Estimated by a model fitted to DFT

formula & symmetry & case & theory & remark & result \\
\hline
beta-Si3N4 & P63/m & O on N's site next to Sc on Si's site & ML-predicted HSE06 & shallow levels aren't counted & ε(−2/−4) − E_v 5.72 eV \\
β-gallium sesquioxide & #12 & (Re(Ga) + Zr(Ga)) complex & ML-estimated HSE06 & - & E_b for Re(Ga)⁺¹ + Zr(Ga)⁺¹ → (Re(Ga)–Zr(Ga))⁺² (isolated defects minus complex) -0.28 eV \\
α-quartz silicon(IV) oxide & #154 & Pdᵢ diffusion, q = +2 & ML-estimated r2SCAN & - & migration barrier 0.51 eV \\
α-aluminum(III) oxide & #167 & (P(Al) + Naᵢ) complex & surrogate HSE06 & - & E_b for P(Al)⁻² + Naᵢ⁺¹ → (P(Al)–Naᵢ)⁻¹ (isolated defects minus complex) 1.67 eV \\
3C-carborundum & #216 & (Bi(Si) + Hf(Si)) complex & ML-HSE06 & - & E_b for neutral pair from neutral constituents (isolated defects minus complex) -0.06 eV \\
m-hafnium(IV) oxide & - & (As(O) + Oᵢ) complex & ML-HSE06 & shallow levels aren't counted & ε(+3/+1) − E_v 2.46 eV \\
HfZrO4 & Pc & C on Zr's site next to Ca on Zr's site, an ordered alloy & ML-predicted HSE06 & - & E_b for C(Zr)⁰ + Ca(Zr)⁻² → (C(Zr)–Ca(Zr))⁻² (isolated defects minus complex) 0.68 eV \\
monoclinic zirconium(IV) oxide & #14 & Naᵢ diffusion, q = +1 & ML-r2SCAN & - & migration barrier 2.35 eV \\
Ge (germanium) & - & defect pair of a single vacancy and a vanadium interstitial & ML-predicted HSE06 & - & E_b for Vac(Ge)⁻¹ + vanadiumᵢ⁺² → (Vac(Ge)–vanadiumᵢ)⁺¹ (isolated defects minus complex) 2.23 eV \\
AlN (aluminium nitride) & - & (As(Al) + As(N)) complex & estimated HSE06 & shallow levels aren't counted & ε(+1/0) − E_v 3.15 eV \\
rutile SnO2 & P42/mnm & Al on Sn's site next to Ca on Sn's site & ML-predicted HSE06 & shallow levels aren't counted & E_c − ε(−2/−3) 0.71 eV \\
tetragonal strontium titanium trioxide & #140 & (Ge(Sr) + Crᵢ) complex & ML-HSE06 & - & E_b for Ge(Sr)⁺² + Crᵢ⁺² → (Ge(Sr)–Crᵢ)⁺⁴ (isolated defects minus complex) 0.55 eV \\
zinc blende SiGe & - & (B(Si) + La(Ge)) complex, alloy in an ordered configuration & ML-estimated HSE06 & shallow levels aren't counted & ε(−1/−2) − E_v 1.02 eV \\
GaP (gallium monophosphide) & - & (As(Ga) + Cu(Ga)) complex & ML-HSE06 & shallow levels aren't counted & ε(0/−1) − E_v 1.49 eV \\
molybdenite (moly disulfide) & #194 & defect pair of Sb on the Mo site and a vanadium interstitial & ML-predicted HSE06 & - & E_b for E_F at the VBM (isolated defects minus complex) 0.95 eV \\
anatase TiO2 & I41/amd & C on Ti's site next to interstitial N & surrogate HSE06 & shallow levels aren't counted & ε(+5/+3) − E_v 1.5 eV \\
Y2O3 & Ia-3 & Si migration by the vacancy mechanism, bixbyite, on O's site, paired with a vacancy of O, charge -2 & ML-predicted r2SCAN & - & migration barrier 3 eV \\
MgO (magnesium monoxide) & - & (Ni(Mg) + P(O)) complex & ML-HSE06 & - & E_b for neutral pair from neutral constituents (isolated defects minus complex) 1.12 eV \\
C-type scandium sesquioxide & - & defect pair of Be on the Sc site and a vanadium interstitial & ML-estimated HSE06 & shallow levels aren't counted & ε(−1/−2) − E_v 5.48 eV \\
wurtzite BeO & P63mc & P on Be's site next to a vacancy of O & ML-HSE06 & - & E_b for P(Be)⁺³ + Vac(O)⁺² → (P(Be)–Vac(O))⁺⁵ (isolated defects minus complex) -3.61 eV \\
rhombohedral yttrium oxide fluoride & #166 & Taᵢ diffusion, q = 0 & ML-predicted r2SCAN & - & migration barrier 1.9 eV \\
hafnon (hafnium(IV) silicate) & - & (S(O) + Zn(Si)) complex & ML-HSE06 & - & E_b for S(O)⁺⁴ + Zn(Si)⁰ → (S(O)–Zn(Si))⁺⁴ (isolated defects minus complex) 4.9 eV \\
GeO2 & P42/mnm & vanadium migration by the interstitial mechanism, rutile, charge +2 & ML-predicted r2SCAN & - & migration barrier 1.06 eV \\
zinc-blende InP & F-43m & Sb on In's site next to a vacancy of P & ML-HSE06 & - & E_b for neutral pair from neutral constituents (isolated defects minus complex) 1.62 eV \\
2H-tungsten(IV) selenide & - & (Mn(W) + Ta(W)) complex & ML-estimated HSE06 & - & E_b for Mn(W)⁺¹ + Ta(W)⁻¹ → (Mn(W)–Ta(W))⁰ (isolated defects minus complex) 0.36 eV \\
ZrSiO₄ (zirconium(IV) silicate) & #141 & (Ag(Zr) + Cuᵢ) complex & ML-estimated HSE06 & - & E_b for neutral pair from neutral constituents (isolated defects minus complex) 8.36 eV \\
CuAu-I ordered GaInAs₂ & #115 & (Mn(In) + P(In)) complex, alloy in an ordered configuration & ML-predicted HSE06 & - & E_b for neutral pair from neutral constituents (isolated defects minus complex) 0.89 eV \\
C & Fd-3m & Ga on C's site next to In on C's site & surrogate HSE06 & - & E_b for neutral pair from neutral constituents (isolated defects minus complex) 3.54 eV \\
bixbyite diindium trioxide & - & (C(O) + Ca(In)) complex & ML-HSE06 & shallow levels aren't counted & ε(+3/+1) − E_v 2.58 eV \\
ceria (CeO2) & Fm-3m & P on O's site next to Si on Ce's site & surrogate HSE06 & - & E_b for P(O)⁺⁵ + Si(Ce)⁰ → (P(O)–Si(Ce))⁺⁵ (isolated defects minus complex) 2.44 eV \\
GaN (gallium mononitride) & - & (Ba(Ga) + Cd(Ga)) complex & ML-predicted HSE06 & - & E_b for Ba(Ga)⁺¹ + Cd(Ga)⁻¹ → (Ba(Ga)–Cd(Ga))⁰ (isolated defects minus complex) 0.69 eV \\
ZnSe (zinc monoselenide) & - & (C(Zn) + Sb(Zn)) complex & ML-estimated HSE06 & shallow levels aren't counted & ε(+1/0) − E_v 1.81 eV \\